Estimated by a model fitted to DFT

Q: What does ML-predicted r2SCAN+rVV10 give for YP(100) on top of HfW2(100)?
A: The work of separation W_sep is 2.55 J/m².

Q: What does ML-predicted r2SCAN+rVV10 give for hexagonal CdS(10-10) on top of HgCdO2(100)?
A: The work of separation W_sep is 0.63 J/m².

Q: What does ML-predicted r2SCAN+rVV10 give for Nb6C5(11-1) on top of TiSe2(0001)?
A: The work of separation W_sep is 1.86 J/m².

Task: estimate the ML-predicted r2SCAN+rVV10 result for Nb3B2(110) on top of NaI(110) (remark: this method failed a lab check: work of separation).
Answer: work of separation W_sep 0.88 J/m²

Task: estimate the ML-predicted r2SCAN+rVV10 result for AlGa3N4(010) [wurtzite (11-20)] on top of MgSiN2(010).
Answer: work of separation W_sep 4.61 J/m²

Q: What does ML-predicted r2SCAN+rVV10 give for F-43m InAs(110) on Fd-3m MgSc2S4(110)?
A: The work of separation W_sep is 0.63 J/m².

Task: estimate the ML-predicted r2SCAN+rVV10 result for Ag2F(01-11) on top of AuI(001) (remark: this method failed a lab check: work of separation).
Answer: work of separation W_sep 0.42 J/m²

Q: What does ML-predicted r2SCAN+rVV10 give for BaSnO3(100) on top of NiCl2(0001)?
A: The work of separation W_sep is 0.4 J/m².

Task: estimate the ML-predicted r2SCAN+rVV10 result for I41md NbP(103) on Pm-3m LaMg(110).
Answer: work of separation W_sep 2.63 J/m²

Task: estimate the ML-predicted r2SCAN+rVV10 result for Mg2Si(111) on top of Na3As(0001).
Answer: work of separation W_sep 0.66 J/m²

Task: estimate the ML-predicted r2SCAN+rVV10 result for Bi2Ir2O7(110) on top of LaRh2(110).
Answer: work of separation W_sep 3.08 J/m²

Task: estimate the ML-predicted r2SCAN+rVV10 result for WB(112) on top of Ag(110).
Answer: work of separation W_sep 2.3 J/m²

Q: What does ML-predicted r2SCAN+rVV10 give for Pnma Sr2Si(001) on P63mc ZnO(11-20)?
A: The work of separation W_sep is 1.43 J/m².

Task: estimate the ML-predicted r2SCAN+rVV10 result for A15 W(111) on top of YbSi2(11-20).
Answer: work of separation W_sep 4.36 J/m²

Task: estimate the ML-predicted r2SCAN+rVV10 result for C2/m TiO(001) on R-3m RbYS2(10-14) (remark: this method failed a lab check: work of separation).
Answer: work of separation W_sep 1.27 J/m²

Task: estimate the ML-predicted r2SCAN+rVV10 result for ZrB12(100) on top of TiAl3(001).
Answer: work of separation W_sep 4.3 J/m²

Task: estimate the ML-predicted r2SCAN+rVV10 result for MoN(10-10) on top of Mn2Au(110).
Answer: work of separation W_sep 2.82 J/m²

Q: What does ML-predicted r2SCAN+rVV10 give for Pnma HfSi(110) on P63/mmc Sm(0001)?
A: The work of separation W_sep is 2.59 J/m².

Task: estimate the ML-predicted r2SCAN+rVV10 result for TaO2(110) on top of Ho(10-11).
Answer: work of separation W_sep 3.28 J/m²

Q: What does ML-predicted r2SCAN+rVV10 give for Fe2B(211) on top of KF(100) (remark: this method failed a lab check: work of separation)?
A: The work of separation W_sep is 0.46 J/m².

Task: estimate the ML-predicted r2SCAN+rVV10 result for Pd(111) on top of MgB9N(0001) (remark: this method failed a lab check: work of separation).
Answer: work of separation W_sep 4.36 J/m²

Q: What does ML-predicted r2SCAN+rVV10 give for ZrB2(10-11) on top of Dy(0001)?
A: The work of separation W_sep is 3.17 J/m².

Q: What does ML-predicted r2SCAN+rVV10 give for P-3m1 Ag2F(10-10) on Cmcm NbB(001)?
A: The work of separation W_sep is 2.93 J/m².

Q: What does ML-predicted r2SCAN+rVV10 give for SiO2(101) [P41212] on top of SrCaSi(001)?
A: The work of separation W_sep is 3.01 J/m².